Estimates, from a fitted model

# ML-estimated Young's modulus [GPa]; ML-estimated enthalpy of formation [eV/atom]
Ca₆HMn₂N₆ = 120 -1.0
monoclinic Er₂Mo₂O₇ (space group C2/m, no. 12) = 210 -2.9
Nb₂S₅ = 73 -1.0
Se₂SnZn = 50 -0.56
B₃N₂Ti₃Zr₂ = 390 -1.3
AlH₂O₁₀V₃ = 90 -2.3
Zn1.92Ir0.08C = 170 0.16
HoNbO₆Sr₂ = 190 -3.4
ZrNi₄.₉₅Pt₀.₀₅ = 230 -0.37
tetragonal Re₃.₃Sn₀.₇N₀.₉₅ (space group I4/mcm, no. 140) = 290 0.05
Nb0.97Mn2.03 = 240 -0.15
Li2GeAl2S6 = 50 -1.2
CrIO₄ = 100 -1.2
Cd₂MgSe₃ = 42 -1.0
La0.31Ho2.69NbO7 (space group C2221) = 190 -3.6
CCe₂Ge₂MgMo = 140 -0.58